Predictions of a model fitted to DFT for materials that may not exist.

YZn3 in contact with AlN(000-1) was studied in ML-r²SCAN with HSE06 band edges (remark: this method failed a lab check), where its n-type SBH equals 2.6 eV.

Ni4B3 on GaN(0001) was studied in ML-r²SCAN with HSE06 band edges (remark: this method failed a lab check), where its n-type SBH equals 1.3 eV.

Ti4P3 in contact with AlN(000-1) was studied in ML-r²SCAN with HSE06 band edges (remark: this method failed a lab check), where its n-type SBH equals 2.4 eV.

Nb3Pt in contact with Si(100) was studied in ML-r²SCAN with HSE06 band edges (remark: this method failed a lab check), where its n-type SBH equals 0.4 eV.